Machine-learning estimates, not calculations

[ML-r2SCAN+rVV10] rhombohedral RbTmO₂(0001) on orthorhombic PdSe₂(001): work of separation = 0.4 J m⁻²
[ML-r2SCAN+rVV10] cubic RuAl(110) on CsCl-type TbMg(110): work of separation = 3.1 J m⁻²
[ML-r2SCAN+rVV10] monoclinic Ga₄GeO₈(001) on cubic AlSb(110): work of separation = 1.9 J m⁻²
[ML-r2SCAN+rVV10] cubic ZrIr₃(110) on cubic HfRu(110): work of separation = 5.2 J m⁻²
[ML-r2SCAN+rVV10] cubic TiC(100) on hexagonal AuSn(101̄0): work of separation = 1.3 J m⁻²
[ML-r2SCAN+rVV10] orthorhombic PdGe(011) on ReO3-type UO₃(110) (remark: this method failed a lab check: work of separation): work of separation = 0.9 J m⁻²
[ML-r2SCAN+rVV10] B2 TbZn(100) on D88 Ti₅Si₃(101̄0): work of separation = 3.3 J m⁻²
[ML-r2SCAN+rVV10] orthorhombic Cu₂GeTe₃(010) on tetragonal CdGeAs₂(110) (remark: this method failed a lab check: work of separation): work of separation = 1 J m⁻²
[ML-r2SCAN+rVV10] cubic TiW(100) [bcc (100)] on orthorhombic CaTi₂O₄(001): work of separation = 2.6 J m⁻²
[ML-r2SCAN+rVV10] α-Tl(101̄0) on hexagonal HfB₂(101̄1): work of separation = 1.6 J m⁻²
[ML-r2SCAN+rVV10] tetragonal Ta₂Ni(211) on rhombohedral KSmS₂(101̄4) (remark: this method failed a lab check: work of separation): work of separation = 1.8 J m⁻²
[ML-r2SCAN+rVV10] hexagonal ScB₂(101̄1) on C49 ZrSi₂(001): work of separation = 2.9 J m⁻²
[ML-r2SCAN+rVV10] Fe2P-type Pd₂Si(101̄0) on hexagonal C(0001): work of separation = 0.5 J m⁻²
[ML-r2SCAN+rVV10] Cmcm ScGe(010) on P-1 CaGe2O5(100) (remark: this method failed a lab check: work of separation): work of separation = 2.1 J m⁻²
[ML-r2SCAN+rVV10] tetragonal Zr₃Ge(100) on hexagonal ZnO(112̄0) (remark: this method failed a lab check: work of separation): work of separation = 3.2 J m⁻²
[ML-r2SCAN+rVV10] α-Co₂Si(101) on tetragonal MgF₂(110) (remark: this method failed a lab check: work of separation): work of separation = 0.7 J m⁻²